Machine-learning estimates, not calculations

Within surrogate HSE06, the Fe_Al-Cu_i pair in α-Al2O3 (remark: shallow levels aren't counted) is found to have a transition level for -2/-3 relative to the VBM of 8.08 eV.
The V_O-Na_i complex in orthorhombic Si2N2O was studied in ML-predicted HSE06 (remark: shallow levels aren't counted), where its energy of the 0/-1 transition above the valence band top equals 4.89 eV.
Within estimated HSE06, the Be_W-Be_W pair in bulk 2H-WSe2 (remark: shallow levels aren't counted) is found to have a position of the -2/-3 level above the VBM of 1.12 eV.
Within ML-estimated HSE06, rhenium on the magnesium site next to a cobalt interstitial in rock-salt MgO (remark: shallow levels aren't counted) is found to have a -1/-2 level relative to the VBM of 6.27 eV.
Within ML-estimated HSE06, a single H interstitial and the P_Hf substitutional defect on neighbouring sites in baddeleyite-type HfO2 (remark: shallow levels aren't counted) is found to have a transition level for 0/-2 relative to the VBM of 4.5 eV.
Al on Sc's site next to a vacancy of Sc in bixbyite Sc2O3 was studied in ML-HSE06 (remark: shallow levels aren't counted), where its transition level above valence band (0/-3) equals 1.85 eV.
Within surrogate HSE06, one Nb atom in place of a host Si atom next to Zn substituting for Si in β-Si3N4 (remark: shallow levels aren't counted) is found to have a location of ε(-1/-2) above the valence band edge of 4.41 eV.
The C interstitial and a single O interstitial on neighbouring sites in diamond was studied in ML-estimated HSE06 (remark: shallow levels aren't counted), where its location of ε(0/-1) above the valence band edge equals 3.89 eV.
Within estimated HSE06, the nearest-neighbour pair of a single Al vacancy and Si occupying one N site in wurtzite AlN (remark: shallow levels aren't counted) is found to have a transition level above valence band (+5/+4) of 0.08 eV.
Ruthenium replacing a silicon atom next to interstitial cobalt in zinc-blende SiGe [F-43m] (an ordered alloy) was studied in surrogate HSE06 (remark: shallow levels aren't counted), where its transition level above valence band (0/-1) equals 0.92 eV.
Within ML-estimated HSE06, the Ti-on-La substitution adjacent to the V_La defect in hexagonal La2O3 (remark: shallow levels aren't counted) is found to have a (0/-2) level measured from the valence band maximum of 1.56 eV.
Within ML-HSE06, the first-neighbour pair formed by interstitial Cr and the Zr-on-In substitution in bixbyite In2O3 [Ia-3] (remark: shallow levels aren't counted) is found to have a ε(+3/+2) above the valence band maximum of 1.77 eV.
Br on O's site next to Ca on La's site in rhombohedral LaAlO3 [R-3c] was studied in ML-estimated HSE06 (remark: shallow levels aren't counted), where its thermodynamic +2/0 level above the valence band equals 0.58 eV.
A defect pair of a vanadium interstitial defect and a lithium interstitial defect in 3C-SiC [F-43m, no. 216] was studied in surrogate HSE06 hybrid DFT (remark: shallow levels aren't counted), where its E(1+/2+) - E_VBM equals 1.42 eV.
Within surrogate HSE06, La substituting for Si next to substitutional P on the Si sublattice in HfSiO4 [I41/amd] (remark: shallow levels aren't counted) is found to have a 0/-2 level relative to the VBM of 5.91 eV.
Tungsten on the zirconium site beside indium replacing a zirconium atom in monoclinic ZrO2 [P21/c] was studied in surrogate HSE06 (remark: shallow levels aren't counted), where its transition level above valence band (+2/+1) equals 0.25 eV.
An extra Si atom between lattice sites paired with interstitial Na at nearest-neighbour distance in silicon was studied in ML-predicted HSE06 (remark: shallow levels aren't counted), where its transition level above valence band (+3/+1) equals 0.16 eV.
Within surrogate HSE06, Lu on Zn's site next to Ta on Zn's site in InGaZnO4 [P2/m] (an ordered alloy) (remark: shallow levels aren't counted) is found to have a +4/+3 level, VBM-referenced of 2.15 eV.
Within estimated HSE06, S substituting for O in the first coordination shell of H at an interstitial site in tetragonal GeO2 (remark: shallow levels aren't counted) is found to have a +3/+1 charge-state transition energy above the VBM of 0.52 eV.
Within ML-predicted HSE06, the C interstitial in the first coordination shell of As on the O sublattice in rutile SnO2 [P42/mnm] (remark: shallow levels aren't counted) is found to have a location of ε(+4/+3) above the valence band edge of 0.54 eV.
A P_Sr substitution paired with Zn substituting for Sr in tetragonal SrTiO3 [I4/mcm] was studied in estimated HSE06 (remark: shallow levels aren't counted), where its +4/+3 level relative to the VBM equals 0.26 eV.
The nearest-neighbour configuration of Sc at a site normally held by Si and the H interstitial in α-quartz SiO2 was studied in estimated HSE06 (remark: shallow levels aren't counted), where its transition level for 0/-2 relative to the VBM equals 6.35 eV.
The Ba_Ga-Be_i complex in wurtzite GaN [P63mc] was studied in ML-predicted HSE06 (remark: shallow levels aren't counted), where its ε(+2/+1) referenced to the valence band edge equals 0.19 eV.
Within ML-estimated HSE06, the Cl_S-V_S pair in tungstenite (WS2) [P63/mmc] (remark: shallow levels aren't counted) is found to have a thermodynamic +1/0 level above the valence band of 0.49 eV.
The nearest-neighbour pair of In at a site normally held by Be and Ag substituting for Be in wurtzite BeO was studied in surrogate HSE06 (remark: shallow levels aren't counted), where its ε(0/-2) − E_V equals 7.65 eV.
Within ML-HSE06, a C_Zn substitution next to a Sn atom occupying a Zn site in wurtzite ZnO (remark: shallow levels aren't counted) is found to have a ε(+4/+2) − E_V of 1.23 eV.
Within estimated HSE06, the Si_O-Ta_Ga pair in β-Ga2O3 (remark: shallow levels aren't counted) is found to have a E(+2/+1) − E_VBM of 2.66 eV.
Within estimated HSE06, a vacancy of P next to interstitial Ni in zinc-blende InP (remark: shallow levels aren't counted) is found to have a 0/-1 level, VBM-referenced of 1.03 eV.
Sb on Ce's site next to interstitial Cr in fluorite CeO2 was studied in ML-HSE06 (remark: shallow levels aren't counted), where its position of the +3/+2 level above the VBM equals 2.4 eV.
The nearest-neighbour pair of the Ti-on-B substitution and Se on the N sublattice in c-BN was studied in estimated HSE06 (remark: shallow levels aren't counted), where its thermodynamic charge transition level (+2/+1) from the valence band equals 2.55 eV.
Within ML-predicted HSE06, C at an interstitial site next to Mn on the Y sublattice in cubic Y2O3 [Ia-3] (remark: shallow levels aren't counted) is found to have a thermodynamic charge transition level (-1/-2) from the valence band of 4.15 eV.
Within estimated HSE06, silicon substituting for zirconium beside germanium replacing a hafnium atom in Hf0.5Zr0.5O2 in hafnia's polar orthorhombic form, with Hf and Zr in alternate (001) planes (remark: shallow levels aren't counted) is found to have a +2/+1 level, VBM-referenced of 0.5 eV.